Machine-learning estimates, not calculations

[ML-predicted r²SCAN+rVV10] P63/mmc La(0001) on I-42d CuAlSe2(101) (remark: this method failed a lab check: work of separation): work of separation W_sep = 1.73 J m⁻²